{"compound": "interface of AlP with Zn0.4375Cd0.5625S grown on GaAs(001)", "method": "ML-HSE06 + SOC", "remark": "this method failed a lab check", "valence band offset ΔE_v (positive if lower in Zn0.4375Cd0.5625S) [eV]": 0.71}